Estimated by a model fitted to DFT

Task: estimate the ML-predicted r2SCAN+rVV10 result for P63/mmc Tc(0001) on I41/amd TbAsO4(100) (remark: this method failed a lab check: work of separation).
Answer: work of separation 1.18 J/m²

Q: What does ML-predicted r2SCAN+rVV10 give for cubic PbTiO₃(100) with a cubic NiAl(110) overlayer (remark: this method failed a lab check: work of separation)?
A: The work of separation is 1.47 J/m².

Task: estimate the ML-predicted r2SCAN+rVV10 result for tetragonal InPS₄(100) with a trigonal Ta₂N(11-2-1) overlayer (remark: this method failed a lab check: work of separation).
Answer: work of separation 2.1 J/m²

Q: What does ML-predicted r2SCAN+rVV10 give for hexagonal Re(0001) with a tetragonal Ta₂Si(101) overlayer?
A: The work of separation is 4.96 J/m².

Task: estimate the ML-predicted r2SCAN+rVV10 result for tetragonal ZrAl₃(001) with a cubic ScPt₃(111) overlayer.
Answer: work of separation 4.1 J/m²

Task: estimate the ML-predicted r2SCAN+rVV10 result for triclinic Mg₂V₂O₇(001) with a cubic VN(100) overlayer (remark: this method failed a lab check: work of separation).
Answer: work of separation 1.25 J/m²

Task: estimate the ML-predicted r2SCAN+rVV10 result for hexagonal AuSn(0001) with a cubic Ca(100) overlayer.
Answer: work of separation 2.9 J/m²

Q: What does ML-predicted r2SCAN+rVV10 give for I4/mmm MoSi2(101) on I-4 Ni3P(110)?
A: The work of separation is 3.33 J/m².

Q: What does ML-predicted r2SCAN+rVV10 give for Pnma TiB(001) on I4/mcm Ir3Si(110)?
A: The work of separation is 5.91 J/m².

Task: estimate the ML-predicted r2SCAN+rVV10 result for Fm-3m Cu(100) on Fm-3m Ni(110).
Answer: work of separation 3.42 J/m²

Q: What does ML-predicted r2SCAN+rVV10 give for trigonal Ta₂C(10-10) with a cubic Ag(100) overlayer?
A: The work of separation is 3.2 J/m².

Task: estimate the ML-predicted r2SCAN+rVV10 result for I4/mmm La2BiO2(103) on P63/mmc Tm(10-11).
Answer: work of separation 2.31 J/m²

Task: estimate the ML-predicted r2SCAN+rVV10 result for HfSi(210) covered by Pt₃Sn(111) (remark: this method has passed no lab check, and failed one on pairs that react).
Answer: work of separation 3.47 J/m²

Q: What does ML-predicted r2SCAN+rVV10 give for tetragonal BaHCl(001) with a hexagonal YCu₅(0001) overlayer (remark: this method failed a lab check: work of separation)?
A: The work of separation is 0.66 J/m².

Task: estimate the ML-predicted r2SCAN+rVV10 result for cubic NiMnSb(111) with a monoclinic MoO₂(10-1) overlayer.
Answer: work of separation 2.23 J/m²

Task: estimate the ML-predicted r2SCAN+rVV10 result for trigonal CaMg₂Sb₂(0001) with a W(111) (Pm-3n) overlayer (remark: this method failed a lab check: work of separation).
Answer: work of separation 2.5 J/m²